# Approximate values from a learned model for possibly hypothetical materials (not calculations)

ML-r2SCAN+rVV10 run on ML α-In₂Se₃ (tetrahedral In down) contacted by Ag (100) finished: ideal work of separation (unrelaxed) = 0.56 J m-2